Q: What does ML-r²SCAN with HSE06's shift give for amorphous aluminum boron oxynitride (B/(Al+B) = 0.36, N/(N+O) = 0.36) (remark: a learned potential made the glass; this method failed a lab check)?
A: The estimated Tauc optical gap is 5.1 eV.